Surrogate-model predictions for known or invented materials (not first-principles results)

Within ML-r2SCAN+U, Ca(VO)2(AsO4)2 in Fdd2 (remark: without LO-TO splitting) is found to have a maximum zone-center phonon frequency (no LO-TO splitting) of 957 cm-1.
Within ML-r2SCAN+U, K3Li2Cu3Ti4O12 in C2 (remark: without LO-TO splitting) is found to have a maximum zone-center phonon frequency (no LO-TO splitting) of 764 cm-1.